a NaCl-type LaBi(100) contact to MoSi2-type OsAl$_{2}$(001) was studied in ML-r2SCAN+rVV10 with HSE06 band edges (remark: this method failed a lab check), where its Schottky barrier to the conduction band equals 0.51 eV.
Within ML-DFT-r2SCAN, the Ir2 Si2 Sm1(012) surface in P2$_{1}$/m is found to have a surface energy γ of 1.74 J/m^2.
amorphous SiAlWON (22.3 at.% Si, 10.4 at.% Al, 7.2 at.% W, 16.8 at.% O and 43.3 at.% N) was studied in ML-r2SCAN with HSE06's shift (remark: a learned potential made the glass; this method failed a lab check), where its predicted optical band gap (Tauc) equals 3.64 eV.
Zr3U2CrTe12 in P2/m was studied in ML-DFT-r2SCAN, where its predicted band gap equals 0.00 eV.
Within ML-r2SCAN with HSE06's shift, amorphous Ge–Sb–Te–S (30 at.% Ge, 12 at.% Sb, 52 at.% Te and 6 at.% S) (remark: a learned potential made the glass; this method failed a lab check) is found to have a predicted optical band gap (Tauc) of 0.53 eV.
the La1 N3 Ta1 Zr1(001) surface in P2$_{1}$/m was studied in ML-DFT-r2SCAN, where its work function equals 2.56 eV.
Ho4BiAs2P in P2/m was studied in ML-r2SCAN+rVV10, where its compression modulus equals 82 GPa.
Within ML-DFT-r2SCAN, the Se3 Te2 Y4(001) surface in C2/m is found to have a work function of 3.82 eV.
Within ML-DFT-r2SCAN, Ba1 O7 Rb2 Ta2 in I4/mmm is found to have a m$_{e}$* of 0.51 m₀.
Within ML-r2SCAN with hybrid band edges, the interface between a-Al$_{0.6}$Y$_{0.4}$O$_{1.5}$ and GaN (remark: a learned potential made the glass; this method failed a lab check) is found to have a conduction band lineup (Al$_{0.6}$Y$_{0.4}$O$_{1.5}$ measured from GaN) of 2.01 eV.
Within ML-r2SCAN+rVV10, Ir(111) in contact with B-terminated W$_{2}$B(001) (remark: this method failed a lab check) is found to have a work of separation (WoS) of 4.94 J/m^2.
Co1 H1 Pd1 in Cmcm was studied in ML-DFT-r2SCAN, where its modulus of rigidity (G) equals 59 GPa.